ML-r2SCAN+rVV10 with HSE06 band edges gives Cu2CdSnTe4(001) covered by Mo2C(101) (remark: this method failed a lab check) an electron barrier of 0.3 eV.

ML-r2SCAN gives Ti2Mn3GaAs5 (space group P21212) a bulk modulus of 83 GPa.

ML-PBEsol gives GeRu3 (space group P63/mmc) a bulk modulus of 279 GPa.

ML-r2SCAN predicts that ordered Ge0.5Si0.5OsS2 (space group P21/c, No. 14) (temp. 300 K) has an isotopically pure lattice thermal conductivity of 12 W/(m K).

ML-r2SCAN with HSE06's shift gives amorphous 72HfO2–22.2ZrO2–5.8La2O3 (mol%) (remark: a learned potential made the glass; this method failed a lab check) an estimated Tauc gap of 5.3 eV.

ML-r2SCAN predicts that amorphous SiO2/HfO2 with an oxide layer of P (remark: a learned potential made the glass; this method failed a lab check; the HfO2 is largely crystalline) has a threshold shift of -0.48 V.

ML-HSE06 predicts that Mn8Ca5Sr3O21 (space group P1, No. 1) has an estimated band gap of 0.6 eV.

ML-r2SCAN+rVV10 gives InCa3TeC3 (space group Pm-3m, No. 221) a shear modulus of 38 GPa.

ML-HSE06 gives amorphous 80.9SiO2–6.4La2O3–7.4MgO–5.3TiO2 (mol%) (remark: a learned potential made the glass) an estimated gap with tail states of 5.0 eV.

ML-r2SCAN with HSE06 band edges gives fluorine incorporated on the oxygen sublattice in Zn2As2O7 (space group C2/c, No. 15) (defect formation energy minimized over growth conditions) (remark: further charges may be stable) a formation energy with Fermi level in mid gap of 0.5 eV.

ML-r2SCAN+rVV10 gives a MnAl(201)/KBrO3(11-20) stack (remark: this method failed a lab check) a work of separation of 3.1 J/m².

ML-r2SCAN+rVV10 gives HfIn3Br7 (space group Cm, No. 8) an estimated band gap of 2.3 eV.